Estimates, from a fitted model

The ML-estimated fundamental gap of Lu0.06Y0.94TlS2 is roughly 1.90 eV. The ML-estimated fundamental gap of Na3YSi2O7 is roughly 6.25 eV.